Approximate values: calculated results with some random noise added.

Within approximate r2SCAN, the metastable charge-state transition level (1−/2−) referenced to the VBM for the (Ti_Hf + O_i) complex in HfO2 (Pca2_1) comes to about 1.45 eV.
The short answer is that the approximate r2SCAN metastable charge-state transition level (2+/1+) referenced to the VBM for the (Ge_Al + Zr_Al) complex in alpha-Al2O3 (R-3c) is 4.36 eV.
With approximate HSE06, the metastable charge-state transition level (2+/1+) referenced to the VBM for the (N_O + Ti_Zr) complex in monoclinic O2Zr (P2_1/c) is 1.85 eV.
The metastable charge-state transition level (3−/4−) referenced to the VBM for the (Zr_Hf + V_Hf) complex in HfO2 (Pca2_1) (remark: Zr_Hf–v_Hf(-4) may not be converged; Zr_Hf–v_Hf can rearrange into a lower defect), according to approximate r2SCAN, is about 1.1 eV.
Density functional theory with approximate HSE06 puts the metastable charge-state transition level (3−/4−) referenced to the VBM for the (Mg_Hf + Sn_Hf) complex in monoclinic HfO2 (P2_1/c) at about 4.5 eV.
With exchange and correlation described by approximate HSE06, the metastable charge-state transition level (0/1−) referenced to the VBM for the (Si_Hf + Sr_Hf) complex in ferroelectric orthorhombic HfO2 (remark: the host may rearrange around Si_Hf–Sr_Hf(0)) is about 1.8 eV.
Approximate HSE06 metastable charge-state transition level (0/1−) referenced to the VBM for the (Si_N + Ti_Si) complex in β-N4Si3 (P6_3/m): 4.25 eV.
